Calculated results with some random noise added

Formula; Symmetry; Case; Functional; Remark; Result
HfZrO4; Pc; La on Zr's site next to La on Zr's site, an ordered alloy; approximate HSE06; "La_Zr–La_Zr(+1) has rearranged away from the named sites; the host may rearrange around La_Zr–La_Zr(+1); a lower state of La_Zr–La_Zr(+1) may be missing; the host may rearrange around La_Zr(+1)"; pair binding energy (energy released on pairing) for (La_Zr-La_Zr)^+ from La_Zr^0 + La_Zr^+ 1.28 eV
monoclinic HfO2; P2_1/c, #14; defect pair of Nb on the Hf site and a native O interstitial; approximate HSE06; Nb_Hf–O_i(+1) is lower with its parts further apart; pair binding energy (energy released on pairing) for (Nb_Hf-O_i)^+ from Nb_Hf^+ + O_i^0 -0.13 eV
monoclinic ZrO2; P2_1/c, #14; defect pair of C on the O site and N on the O site; approximate HSE06; a level of C_O–N_O may be missing; pair binding energy (energy released on pairing) for neutral pair from neutral constituents 2.75 eV
GaN; -; defect pair of C on the Ga site and a missing N atom; approximate HSE06; C_Ga–v_N can rearrange into a lower defect; pair binding energy (energy released on pairing) for (C_Ga-v_N)^0 from C_Ga^+ + v_N^- 1.56 eV
4H-SiC; -; defect pair of Mg on the Si site and H at an interstitial site; approximate HSE06; -; pair binding energy (energy released on pairing) for (Mg_Si-H_i)^- from Mg_Si^2- + H_i^+ 2.58 eV
beta-Ga2O3; -; defect pair of Ca on the Ga site and Cl on the O site; approximate HSE06; -; (2+/+) defect level above the top of the valence band 0.35 eV
Si; -; defect pair of a substitutional Al atom and C at an interstitial site; approximate HSE06; Al_Si–C_i can rearrange into a lower defect; pair binding energy (energy released on pairing) for (Al_Si-C_i)^- from Al_Si^- + C_i^0 0.76 eV
α-quartz SiO2; P3_221, #154; defect pair of Ga on the Si site and Ge on the Si site; approximate HSE06; -; pair binding energy (energy released on pairing) for (Ga_Si-Ge_Si)^+ from Ga_Si^+ + Ge_Si^0 0.11 eV
corundum Al2O3; -; diffusion of interstitial Hf, net charge +4; approximate HSE06; 1 of the search's elastic bands or relaxations gave no result, which could hide a lower path; Em (3D) 4.13 eV